{"formula": "Al₀.₁₈₇₅Ga₀.₈₁₂₅As₀.₃₇₅Sb₀.₆₂₅/In₀.₈₁₂₅Al₀.₁₈₇₅As₀.₉₃₇₅P₀.₀₆₂₅ heterojunction on a (001) In₀.₇₅Al₀.₂₅As substrate", "xc": "ML-HSE06 with spin–orbit coupling", "remark": "this method failed a lab check", "valence band step from In₀.₈₁₂₅Al₀.₁₈₇₅As₀.₉₃₇₅P₀.₀₆₂₅ to Al₀.₁₈₇₅Ga₀.₈₁₂₅As₀.₃₇₅Sb₀.₆₂₅ [eV]": 0.5}
{"formula": "Au₂Al₇MgNa₂K", "sg": "P4₂/mnm, tetragonal", "xc": "ML-r2SCAN", "resistivity ρ at 300 K [micro-ohm cm]": 28}
{"formula": "monolayer BiOCl on TaS2", "xc": "ML-r2SCAN+rVV10", "work of separation without relaxation [J/m2]": 0.2}
{"formula": "ThNI", "sg": "P4/nmm, tetragonal", "case": "O_N center", "xc": "ML-r2SCAN+rVV10 with HSE06 band edges", "remark": "further charges may be stable", "(+/0) donor level above the valence band [eV]": 3.7}